# Output of a DFT surrogate for materials that may not exist (not calculations)

ML-r2SCAN+rVV10 predicts that tetragonal AlInTl$_2$Te$_4$ (P4/nbm) (temperature: 300) has a mean lattice thermal conductivity with one isotope of each element at 300 K by the Boltzmann equation in r2SCAN of 0.49 W/(m K).

ML-r2SCAN meta-GGA predicts that the interface between ZrB$_{12}$ and Si (100), with As segregation has an interface energy of 1.30 J/m².

ML-DFT (PBEsol) gives rhombohedral InTa$_3$Sc$_6$B$_4$N$_2$ (R-3m) a shear modulus of 98 GPa.

ML-r2SCAN+rVV10 predicts that hexagonal Au$_3$Hf$_3$N$_5$ (P6$_3$/mmc) has a bulk modulus of 194 GPa.

ML-r2SCAN+rVV10 with HSE06 band edges gives C2/c YNbO4(010) on Fd-3m Si(111), fit 4 a valence offset (film less substrate) of -4.05 eV.

ML-HSE06 + SOC gives Al0.1875Ga0.8125N/Mg0.125Zn0.875O on AlN(10−10) (remark: this method failed a lab check) a hole barrier from the first layer into the second of -0.15 eV.

ML-r2SCAN+U gives orthorhombic Cu$_2$SiO$_4$ (Fddd) an electron effective mass of 9.2 electron masses.

ML-r2SCAN+rVV10 gives LaOCl (001) (P4/nmm)/GeO$_2$ (10-10) (P3$_1$21) (remark: this method failed a lab check) a work of separation of 0.84 J/m².

ML-r2SCAN meta-GGA gives SiO$_2$/HfO$_2$ (amorphous, oxide dipole layer with Sc/Ra = 50/50) (remark: a learned potential made the glass; this method failed a lab check; the HfO2 is largely crystalline) a threshold shift of -0.690 V.

ML-r2SCAN+rVV10 gives SrSe (100) (Fm-3m)/Al$_2$SiS$_5$ (100) (P2$_1$/c), fit 2 (remark: this method failed a lab check) a work of separation of 0.22 J/m².

ML-r2SCAN+rVV10 with HSE06 band edges predicts that F-43m ZnTe(110) on Pnma SrZnO2(001) has a valence offset (film less substrate) of 2.14 eV.

ML-HSE06 hybrid DFT gives the Sb self-interstitial ($\mathrm{Sb_{i}}$) in orthorhombic ScCuSb$_2$S$_5$ (Cmc2$_1$) (remark: further charges may be stable) a transition level above valence band (+1/0) of 1.11 eV.